Compound, Theory, Remark, Static relative permittivity
amorphous Co₁₂S₂₅Sb₂₁Se₄₂, ML-r²SCAN, a learned potential made the glass, 18
amorphous In₀.₅Hf₀.₂₈Zr₀.₂₂OxNy (N/(N+O) = 0.21), ML-r²SCAN, a learned potential made the glass, 21
amorphous Al₀.₄₁Ta₀.₃₄K₀.₁₄Si₀.₁₁O₁.₇₅₅, ML-r²SCAN, a learned potential made the glass, 10
amorphous Al₀.₆₉Si₀.₂₄Y₀.₀₇O₁.₆₂, ML-r²SCAN, a learned potential made the glass, 8